formula, space group, case, functional, off-diagonal contribution to lattice thermal conductivity in percent
Ba7Mg8N16W, No. 123, 300 K, ML-r2SCAN, 10
Be3ZnCd2Hg2Te8, Pm, at 300 K, ML-r²SCAN+rVV10, 7
Rb2BaSnSe4, I-42m, at 300 K, ML-r²SCAN+rVV10, 21
O4Rb3Rh, No. 2, 300 K, ML-r2SCAN, 20
PoTe2Y2, No. 63, 300 K, ML-r2SCAN, 5
SrMgB2O5, P21/c, at 300 K, ML-r2SCAN, 20
KSbSe6Zr2, No. 162, 300 K, ML-r2SCAN, 14
CoAl2S4, Fd-3m, at 300 K, ML-r2SCAN, 3
MgHgTe2, Pmc21, at 300 K, ML-r2SCAN, 9
LaO2, No. 191, 300 K, ML-r2SCAN, 3
Se4Sr5Te, No. 71, 300 K, ML-r²SCAN+rVV10, 3
CrCsRhS4, No. 74, 300 K, ML-r2SCAN, 3
CaMn5O8, No. 119, 300 K, ML-r²SCAN+U, 10
AlCdPSe, No. 160, 300 K, ML-r2SCAN, 0
LiO4PbY, No. 82, 300 K, ML-r2SCAN, 7
AgIn3Sb2Se2, No. 115, 300 K, ML-r²SCAN+rVV10, 5
PbMoS3, Pnma, at 300 K, ML-r²SCAN+rVV10, 9
Al3BO9W, No. 173, 300 K, ML-r2SCAN, 8
Mg3Sc2N4, P63/mmc, at 300 K, ML-r²SCAN+rVV10, 5
F12H6Mg2OSr2, No. 99, 300 K, ML-r2SCAN, 32
CdMgS2, No. 122, 300 K, ML-r2SCAN, 2
Ag2Ga2SSe3, No. 5, 300 K, ML-r2SCAN, 23
Tl3VO4, P63, at 300 K, ML-r2SCAN, 34
CaMoO4, No. 88, 300 K, ML-r2SCAN, 10